Estimates for ideal, clean interfaces

According to estimated r2SCAN+rVV10, a TiIr₃(111)/Li₂Te(111) junction (remark: this method failed a lab check: work of separation) has an ideal work of separation (W_sep) of 1.16 J/m2.
At the estimated r2SCAN+rVV10 level, Pnnm FeP2(010) on Cmc21 Si2N2O(100) shows an ideal work of separation (W_sep) of 2.35 J/m2.
At the estimated r2SCAN+rVV10 level, Au(111) in contact with tugarinovite-type MoO₂(100) (remark: this method has passed no lab check, and failed one on pairs that react) shows a separation work of 1.07 J/m2.
At the estimated r2SCAN+rVV10 level, a Pt₂Ge₃(100)/ZnF₂(100) junction (remark: this method failed a lab check: work of separation) shows an ideal work of separation (W_sep) of 0.59 J/m2.
According to estimated r2SCAN+rVV10, a RbLaO₂(10-14)/NaTmS₂(10-14) junction has an ideal work of separation (W_sep) of 1.21 J/m2.
At the estimated r2SCAN+rVV10 level, a Bi₂O₃(10-1)/As₂Te₃(001) junction shows an ideal work of separation (W_sep) of 0.28 J/m2.
According to estimated r2SCAN+rVV10, a Pt(100)/KN₃(001) junction (remark: this method failed a lab check: work of separation) has an ideal work of separation (W_sep) of 1.09 J/m2.
According to estimated r2SCAN+rVV10, a LiGa(111)/TaRu(101) junction has an ideal work of separation (W_sep) of 2.3 J/m2.
At the estimated r2SCAN+rVV10 level, a MgB₄(100)/InP(111)B junction shows an ideal work of separation (W_sep) of 1.26 J/m2.
At the estimated r2SCAN+rVV10 level, a TiC(100)/Ti₂N(110) junction shows an ideal work of separation (W_sep) of 3.66 J/m2.
At the estimated r2SCAN+rVV10 level, a ScB₂(0001)/Ru(0001) junction shows an ideal work of separation (W_sep) of 5.66 J/m2.
At the estimated r2SCAN+rVV10 level, a LiTl(100)/TiO₂(101) (I4₁/amd) junction (remark: this method failed a lab check: work of separation) shows an ideal work of separation (W_sep) of 1.62 J/m2.
According to estimated r2SCAN+rVV10, an Au(111)/CoPt(101) junction has an ideal work of separation (W_sep) of 2.78 J/m2.
At the estimated r2SCAN+rVV10 level, P4/mmm PdHg(110) on Fddd Sc2Te3(001) (remark: this method failed a lab check: work of separation) shows an ideal work of separation (W_sep) of 1.06 J/m2.
At the estimated r2SCAN+rVV10 level, a MnPt(001)/ZnRh₂O₄(110) junction (remark: this method failed a lab check: work of separation) shows an ideal work of separation (W_sep) of 4 J/m2.
According to estimated r2SCAN+rVV10, Pm-3n W(110) on Pnma ThS2(011) (remark: this method failed a lab check: work of separation) has an ideal work of separation (W_sep) of 2.52 J/m2.
At the estimated r2SCAN+rVV10 level, a Ti₅Al₂C₃(0001)/Ru(0001) junction shows an ideal work of separation (W_sep) of 5.45 J/m2.
According to estimated r2SCAN+rVV10, Fd-3m LaNi2(111) on P-3m1 Pr2O2S(0001) (remark: this method failed a lab check: work of separation) has an ideal work of separation (W_sep) of 1.24 J/m2.
According to estimated r2SCAN+rVV10, a BaHCl(101)/SrMg₂As₂(10-11) junction has an ideal work of separation (W_sep) of 0.71 J/m2.
According to estimated r2SCAN+rVV10, a SrHfO₃(101)/Dy₂O₂Te(103) junction has an ideal work of separation (W_sep) of 1.45 J/m2.
According to estimated r2SCAN+rVV10, P-3m1 Ta2C(10-10) on I41/amd YSi2(101) has an ideal work of separation (W_sep) of 4.24 J/m2.
According to estimated r2SCAN+rVV10, a SbI₃(01-12)/AgCl(100) junction has an ideal work of separation (W_sep) of 0.37 J/m2.
At the estimated r2SCAN+rVV10 level, a NbB(010)/BiTaO₄(010) junction (remark: this method failed a lab check: work of separation) shows an ideal work of separation (W_sep) of 1.88 J/m2.
According to estimated r2SCAN+rVV10, a Ba₃As₁₄(010)/RbHoSe₂(10-11) junction has an ideal work of separation (W_sep) of 0.49 J/m2.
At the estimated r2SCAN+rVV10 level, Fm-3m LaSe(100) on C2/m Ni3Sn4(100) shows an ideal work of separation (W_sep) of 1.9 J/m2.
At the estimated r2SCAN+rVV10 level, I4/mmm In(101) on P-3m1 ZrTe2(0001) shows an ideal work of separation (W_sep) of 0.51 J/m2.
According to estimated r2SCAN+rVV10, a RbCaF₃(100)/GeAsSe(001) junction has an ideal work of separation (W_sep) of 0.24 J/m2.
At the estimated r2SCAN+rVV10 level, a Ni₂B(101)/Fe₂B(101) junction shows an ideal work of separation (W_sep) of 4.89 J/m2.
According to estimated r2SCAN+rVV10, Pnma TiB(101) on Im-3m Ta(110) has an ideal work of separation (W_sep) of 4.52 J/m2.
According to estimated r2SCAN+rVV10, a TaGe₂(0001)/BaNb₄O₆(001) junction has an ideal work of separation (W_sep) of 1.62 J/m2.
According to estimated r2SCAN+rVV10, Pnma GeSe(100) on Pnma SrH2(100) has an ideal work of separation (W_sep) of 0.64 J/m2.
At the estimated r2SCAN+rVV10 level, a WC(11-20)/BiOI(001) junction (remark: this method failed a lab check: work of separation) shows an ideal work of separation (W_sep) of 0.72 J/m2.